These calculated values have been blurred a little, so none is exact

formula; symmetry; system; theory; transition level (+3/+1) above Ev [eV]
wurtzite GaN; P63mc; F on N's site next to Ge on Ga's site; approximate hybrid DFT (HSE06); 1.35